Neural-network predictions for possibly hypothetical materials:

Na0.5Ag0.5NbO3/NaSbO3 heterojunction on a (001) SrTiO3 substrate by an ML model of a dielectric-dependent hybrid+SOC (remark: this method failed a lab check) → conduction band offset ΔE_c (positive if lower in Na0.5Ag0.5NbO3) -0.62 eV
pyrochlore Gd2Pd2O7, vacant O site (Va_{O}) by ML-DD-RSH-CAM (remark: further charges may be stable) → (+1/0) charge transition level above the VBM 1.48 eV
SrLu2Fe2O7 in I4mm, tetragonal by ML-r²SCAN+U → modulus of elasticity in shear 82 GPa
monolayer Bi2Te3 on ZrSiS by ML-r²SCAN+rVV10 → work per unit area to rigidly separate the interface 0.31 J m-2
KTa0.25Nb0.75O3/YSc0.5In0.5O3 heterojunction on a (001) LaLuO3 substrate by an ML model of a dielectric-dependent hybrid+SOC (remark: this method failed a lab check) → conduction band offset ΔE_c (positive if lower in KTa0.25Nb0.75O3) 2.86 eV
Y3ScO6 in Cmc21, (110) surface by ML-DFT (r2SCAN) → E_vac − E_VBM 5.47 eV
Ag2Pt(NO2)4 in P21/c by ML-DFT (r2SCAN) → electron effective mass m* 4.2 m0
amorphous Hf80Si10Te10 oxide by ML-r²SCAN with HSE06's shift (remark: a learned potential made the glass; this method failed a lab check) → predicted Tauc gap 4.65 eV